Surrogate-model predictions

* zircon (ZrSiO4), Zr-site Ca complexed with Si-site Y: ML-predicted HSE binding energy Eb for neutral pair from neutral constituents (positive if bound) 0.99 eV
* monoclinic hafnia (P21/c, no. 14), Fe interstitial complexed with the Fe interstitial: ML-predicted HSE binding energy Eb for Fe_i^× + Fe_i^× → (Fe_i-Fe_i)^× (positive if bound) 0.46 eV
* alpha-aluminum oxide (R-3c, no. 167), O-site N complexed with the Co interstitial: ML-predicted HSE binding energy Eb for N_O^× + Co_i^•• → (N_O-Co_i)^•• (positive if bound) 1.14 eV
* diamond cubic silicon, P substitutional complexed with the vanadium interstitial: estimated HSE binding energy Eb for Fermi energy at the valence band edge (positive if bound) -0.73 eV
* alpha-quartz silicon dioxide, Si-site Fe complexed with the F interstitial: ML-predicted HSE binding energy Eb for neutral pair from neutral constituents (positive if bound) 1.49 eV
* 4H-silicon carbide, C-site Al complexed with C-site As: ML-HSE binding energy Eb for Fermi energy at the valence band edge (positive if bound) -0.37 eV
* ordered Hf0.5Zr0.5O2 (Pc, no. 7), Hf-site B complexed with Zr-site La, ordered alloy: estimated HSE binding energy Eb for Fermi level at the host's own trapped hole's level (positive if bound) 1.25 eV
* hexagonal gallium(III) nitride, N-site S complexed with a Ga vacancy defect: ML-HSE binding energy Eb for S_N^• + Vac_Ga′ → (S_N-Vac_Ga)^× (positive if bound) 2.24 eV
* 2H-molybdenum disulphide (P63/mmc, no. 194), Mo-on-S antisite complexed with a Mo vacancy defect: ML-HSE binding energy Eb for Mo_S^• + Vac_Mo^× → (Mo_S-Vac_Mo)^• (positive if bound) 2.54 eV
* wurtzite aluminum nitride, Al-site Sn complexed with an Al vacancy defect: ML-estimated HSE binding energy Eb for Sn_Al^• + Vac_Al′′′ → (Sn_Al-Vac_Al)′′ (positive if bound) 1.86 eV
* zinc-blende SiGe (F-43m), S on Ge's site next to interstitial F, an ordered alloy: ML-HSE binding energy Eb for neutral pair from neutral constituents (positive if bound) 1.58 eV
* copper(I) oxide (Cu2O) (Pn-3m, no. 224), Cu-site B complexed with Cu-site Sc: ML-predicted HSE binding energy Eb for Fermi energy at the conduction band edge (positive if bound) -0.94 eV
* m-zirconium dioxide, Zr-site Mn complexed with an O vacancy defect: surrogate HSE binding energy Eb for Fermi level at the host's own trapped hole's level (positive if bound) -0.3 eV
* 2H-tungsten disulphide (P63/mmc, no. 194), W-site Nb complexed with W-site Y: estimated HSE binding energy Eb for Nb_W′ + Y_W^× → (Nb_W-Y_W)′ (positive if bound) 0.11 eV
* β-gallium(III) oxide, O-site N complexed with Ga-site Ta: ML-predicted HSE binding energy Eb for Fermi energy at the conduction band edge (positive if bound) 0.28 eV
* ZB gallium(III) arsenide, Ga-site Na complexed with the C interstitial: estimated HSE binding energy Eb for neutral pair from neutral constituents (positive if bound) 1.74 eV
* MgO (Fm-3m), Al on Mg's site next to P on O's site: ML-predicted HSE binding energy Eb for Al_Mg^• + P_O^× → (Al_Mg-P_O)^• (positive if bound) 0.41 eV
* germanium-I, O substitutional complexed with a Pd substitutional: ML-HSE binding energy Eb for O_Ge^• + Pd_Ge^× → (O_Ge-Pd_Ge)^• (positive if bound) 1.48 eV
* cubic diamond (carbon), Si substitutional complexed with the Ni interstitial: estimated HSE binding energy Eb for Si_C^× + Ni_i^× → (Si_C-Ni_i)^× (positive if bound) 0.25 eV
* CuAu-I ordered In0.5Ga0.5As (P-4m2, no. 115), As-site S complexed with the Na interstitial, ordered alloy: surrogate HSE binding energy Eb for S_As^• + Na_i^• + 2 e⁻ → (S_As-Na_i)^× (positive if bound) -0.23 eV
* rutile germania, Ge-site Sb complexed with the Cu interstitial: ML-estimated HSE binding energy Eb for Sb_Ge^• + Cu_i^•• → (Sb_Ge-Cu_i)^••• (positive if bound) -0.85 eV
* rutile titania (P42/mnm, no. 136), Ti-site As complexed with the H interstitial: surrogate HSE binding energy Eb for neutral pair from neutral constituents (positive if bound) 0.77 eV
* rutile SnO2 (P42/mnm), vacancy of O next to interstitial Li: estimated HSE binding energy Eb for Vac_O^•• + Li_i^• → (Vac_O-Li_i)^••• (positive if bound) -0.67 eV
* α-stannous oxide (P4/nmm, no. 129), Sn-site Mg complexed with a Sn vacancy defect: ML-estimated HSE binding energy Eb for Mg_Sn^× + Vac_Sn′′ → (Mg_Sn-Vac_Sn)′′ (positive if bound) 0.36 eV